Fe3MgO8P2 [Cmce, #64], Mg_i migration, ion charge: 2, path: the easiest by ML-r2SCAN+U on a learned potential's paths -> migration barrier 0.71 eV
R-3m Ba2PCl(10-14) on Fm-3m BaS(100), fit 2 by ML-r2SCAN+rVV10 (remark: this method failed a lab check) -> work of separation 0.57 J/m²